Surrogate-model predictions

hafnon, HfSiO4, diffusing Mo interstitials in charge state +3 by estimated HSE06 → kinetic barrier to long-range diffusion 1.13 eV
diamond-cubic Si, vacancy-mediated vanadium diffusion on the Si sublattice, charge state +2 by ML-estimated HSE06 hybrid DFT → migration barrier 1.88 eV
SiC [P63mc], N migration by the vacancy mechanism, 4H, on Si's site, paired with a vacancy of Si, charge 0 by ML-r2SCAN → hopping barrier for long-range diffusion 6.61 eV
zinc-blende CdTe, O_Te–V_Te complex in the 0 charge state by ML-estimated HSE06 → long-range migration barrier 1.79 eV
monoclinic ZrO2, +6 state of Mo atom at an interstitial site by ML-HSE06 → migration energy 2.19 eV
GaP [F-43m], Br interstitial in charge state -1, zinc-blende by ML-predicted r2SCAN → kinetic barrier to long-range diffusion 0.92 eV
TiO2, Ca substituting Ti and migrating via a Ti vacancy in charge state -6, anatase by estimated r2SCAN → migration barrier 2.16 eV
MgO [Fm-3m], mobile interstitial As, q = +1, rock-salt by ML-r2SCAN → rate-limiting migration barrier 0.86 eV
Ge, Re on interstitial sites with charge 0, diamond-cubic by ML-predicted HSE06 → migration energy 1.06 eV
β-Si3N4, interstitially diffusing I with charge -1 by surrogate r2SCAN → migration energy 0.21 eV
ZnTe [F-43m], Si migration by the interstitial mechanism, zinc-blende, charge -2 by estimated r2SCAN → migration enthalpy 0.88 eV
HfO2 [Pca21], vanadium migration by the interstitial mechanism, polar orthorhombic, charge +1 by ML-predicted r2SCAN → migration barrier 2.38 eV
Cu2O, Pt interstitial, q = +1, cuprite by estimated HSE06 → energy barrier for diffusion (excluding formation) 0.79 eV